Within ML-HSE06, Ba22Zn2Bi7Sb6P3 (Cmm2) is found to have an estimated band gap of 1.01 eV.

Within ML-G0W0 with spin-orbit coupling, Fr2Li2HfSe4 (C222) is found to have an estimated band gap of 4.32 eV.

W2GaCuO8 (C2/c) was studied in ML-HSE06, where its estimated band gap equals 1.74 eV.

MgCl4 (P-1) was studied in ML-HSE06, where its estimated band gap equals 4.09 eV.

Within ML-HSE06, K2CsH3F6 (I4/mcm) is found to have an estimated band gap of 9.18 eV.

Within ML-HSE06, Li10Te4S13 (Cm) is found to have an estimated band gap of 2.18 eV.

ordered Cs1.5Rb1.5PuO4 (P2/c) was studied in ML-HSE06, where its estimated band gap equals 2.72 eV.

TlSHSe3 (C2/m) was studied in ML-HSE06, where its estimated band gap equals 1.26 eV.